* C11H17FN8O3 (P-1): ML-HSE06 hybrid DFT estimated band-gap energy 4.33 eV
* GePd9Au2 (P4/mmm): ML-HSE06 hybrid DFT estimated band-gap energy 0.00 eV
* Mg2S3Se3Zr2 (I41/a): ML-DD-r²SCANH with spin-orbit coupling estimated band-gap energy 1.88 eV
* BeMgNaSe5YZn (Pm): ML-HSEsol estimated band-gap energy 2.36 eV